Surrogate-model predictions

crystal	symmetry	system	functional	remark	result
AlAs (aluminum arsenide)	-	Hf–Cu complex (Hf<sub>Al</sub>–Cu<sub>i</sub>)	ML-estimated HSE06	shallow levels aren't counted	trap level E<sub>t</sub> − E<sub>v</sub> (0/2+) 1.42 eV
ZrO2	P42/nmc	Ni migration by the interstitial mechanism, tetragonal, charge +2	ML-estimated HSE06	-	migration barrier 2.39 eV
GaN (gallium nitride)	-	pair made of Sc incorporated on the Ga sublattice and interstitial vanadium	estimated HSE06	shallow levels aren't counted	trap depth E<sub>c</sub> − E<sub>t</sub> (0/+) 0.35 eV
Si<sub>3</sub>N<sub>4</sub> (silicon nitride)	P6<sub>3</sub>/m	Zn<sub>i</sub> migration, β-phase, q = +2	ML-estimated HSE06	-	migration barrier 0.08 eV
In<sub>2</sub>O<sub>3</sub> (indium oxide)	Ia-3	C<sub>i</sub> migration, bixbyite, q = +4	ML-r2SCAN	-	migration barrier 1.77 eV
4H-SiC	P63mc	interstitial C next to interstitial Ni	ML-estimated HSE06	-	binding energy for C<sub>i</sub>′ + Ni<sub>i</sub><sup>×</sup> → (C<sub>i</sub>–Ni<sub>i</sub>)′ (energy released on pairing) 1.59 eV
Si (silicon)	-	vacancy–Be complex (V<sub>Si</sub>–Be<sub>i</sub>)	ML-HSE06	shallow levels aren't counted	trap level E<sub>t</sub> − E<sub>v</sub> (-/0) 0.94 eV
anatase (titanium dioxide)	-	Mn–H complex (Mn<sub>Ti</sub>–H<sub>i</sub>)	ML-estimated HSE06	shallow levels aren't counted	trap level E<sub>t</sub> − E<sub>v</sub> (0/+) 2.15 eV
cubic yttrium oxide	Ia-3	S–H complex (S<sub>O</sub>–H<sub>i</sub>)	ML-HSE06	-	binding energy for neutral defects (energy released on pairing) 0.51 eV
WSe<sub>2</sub> (tungsten diselenide)	P6<sub>3</sub>/mmc	Ga<sub>i</sub> migration, bulk 2H, q = -1	ML-estimated r2SCAN	-	migration barrier 1.28 eV
cubic Sc2O3	Ia-3	C on Sc's site next to a vacancy of Sc	estimated HSE06	shallow levels aren't counted	trap level E<sub>t</sub> − E<sub>v</sub> (+/2+) 0.77 eV
rutile tin dioxide	-	Ag–Ga complex (Ag<sub>Sn</sub>–Ga<sub>Sn</sub>)	ML-HSE06	shallow levels aren't counted	trap level E<sub>t</sub> − E<sub>v</sub> (4-/3-) 2.59 eV